These calculated values have been blurred a little, so none is exact.

The approximate HSE06 with spin–orbit coupling functional places the barrier height for holes going from Al0.6875Ga0.3125As to AlAs for the AlxGa1−xAs (x = 0.6875)–AlAs heterointerface (substrate: Al0.6875Ga0.3125As(001)) at 0.11 eV.
The barrier height for holes going from ZnS0.125Se0.875 to ZnS0.5625Te0.4375 that approximate HSE06 with spin–orbit coupling assigns to the ZnS1−xSex (x = 0.875)–ZnS1−xTex (x = 0.4375) heterointerface (substrate: GaAs(001)) is about -0.26 eV.
The approximate dielectric-dependent hybrid with spin–orbit coupling data give the barrier height for holes going from β-Al0.75In0.5Ga0.75O3 to β-Al1.25Ga0.75O3 for the β-Al0.75In0.5Ga0.75O3–β-(AlxGa1−x)2O3 (x = 0.625) heterointerface (substrate: β-Ga2O3(010)) (remark: this method failed a lab check: barrier for holes) as 0.17 eV.
We consider the GaAs0.375P0.5Sb0.125–GaAs1−xPx (x = 0.5) heterointerface (substrate: AlP(001)), for which the approximate HSE06 with spin–orbit coupling barrier height for holes going from GaAs0.375P0.5Sb0.125 to GaAs0.5P0.5 is about 0.2 eV.
With approximate HSE06 with spin–orbit coupling, the barrier height for holes going from ZnSe0.625Te0.375 to MgSe for ZnSe0.625Te0.375/MgSe on InP(001) is about 1.31 eV.
If approximate HSE06 with spin–orbit coupling is used for In0.75Al0.25As/In0.1875Al0.8125As on InP(001), the resulting barrier height for holes going from In0.75Al0.25As to In0.1875Al0.8125As is about 0.35 eV.
Density functional theory with approximate HSE06 with spin–orbit coupling puts the barrier height for holes going from Si0.5Ge0.4375Sn0.0625 to Si0.21875Ge0.78125 for Si0.5Ge0.4375Sn0.0625/Si0.21875Ge0.78125 on Si0.25Ge0.75(001) at 0.03 eV.
Our approximate HSE06 with spin–orbit coupling estimate of the barrier height for holes going from Si0.375Ge0.625 to Si0.5Ge0.5 for the Si1−xGex (x = 0.625)–Si1−xGex (x = 0.5) heterointerface (substrate: Si0.5Ge0.5(001)) is -0.16 eV.
The approximate HSE06 with spin–orbit coupling data give the barrier height for holes going from Al0.5Ga0.5As to Al0.875Ga0.125As for the AlxGa1−xAs (x = 0.5)–AlxGa1−xAs (x = 0.875) heterointerface (substrate: GaAs(110)) as about 0.22 eV.
Turning to KTa0.25Sb0.75O3/LaAl0.25In0.75O3 on LaAl0.25In0.75O3(001), the approximate dielectric-dependent hybrid with spin–orbit coupling barrier height for holes going from KTa0.25Sb0.75O3 to LaAl0.25In0.75O3 amounts to -0.43 eV.
What does approximate HSE06 with spin–orbit coupling give for the barrier height for holes going from In0.75Al0.1875Ga0.0625As to InAs0.125P0.875 of the In0.75Al0.1875Ga0.0625As–InAs1−xPx (x = 0.875) heterointerface (substrate: InAs0.125P0.875(001))? about 0.3 eV.
If you need the barrier height for holes going from Ba0.5Pb0.5HfO3 to BaSn0.25Ge0.75O3 for Ba0.5Pb0.5HfO3/BaSn0.25Ge0.75O3 on LaScO3(001), approximate dielectric-dependent hybrid with spin–orbit coupling gives about 0.4 eV.
Method: approximate HSE06 with spin–orbit coupling; property: barrier height for holes going from Si0.03125Ge0.96875 to Si0.875Ge0.125; structure: the Si1−xGex (x = 0.96875)–Si1−xGex (x = 0.125) heterointerface (substrate: Si(001)); value: about 0.9 eV.
For the barrier height for holes going from LaAlO3 to BiAlO3 for the LaAlO3–BiAlO3 heterointerface (substrate: NdGaO3(001)), the approximate dielectric-dependent hybrid with spin–orbit coupling value is about -0.50 eV.
